Properties predicted by machine learning for real and hypothetical materials (not first-principles results)

When Y2Rh (space group Pnma) is calculated with ML-r2SCAN, the absorption of a small sphere in water (700 to 1350 nm) is 6.3 μm²/μm³.
We ran ML-HSE06 on CaZrN2 (space group R-3m) and found that its refractive index is 2.8.
We ran ML-r²SCAN+rVV10 on Tb3Dy2NbFeTe10 (space group Cm) and found that its elastic constant (C11) is 74 GPa.
We ran ML-r2SCAN on La2HfZr4N6 (space group Immm) and found that its interband ε2 (1.5 eV) is 17.